## Sr2In4Ag2Pt2O17 (P21)
ML-r2SCAN meta-GGA results
remark: without LO-TO splitting
top zone-centre optical mode: 694 cm^-1

## Zn2InPS2 (Pca21), temperature: 300
ML-r2SCAN+rVV10 results
lattice contribution to the thermal conductivity at room temperature (directional average, single isotope per element, r2SCAN + BTE): 19 W/mK

## W(110)/CaSnO3(001) stack
ML-r2SCAN+rVV10 results
remark: this method failed a lab check
separation work: 3.3 J/m^2

## Bi2O2Te (bismuth oxytelluride) (I4/mmm), palladium in an interstitial position (Pd_{i})
an ML model of the study of a defect (r2SCAN, against HSE06's band edges) results
remark: further charges may be stable
ΔHf of the defect at EF = E_VBM + Eg/2 in its most favorable growth limit: 1.5 eV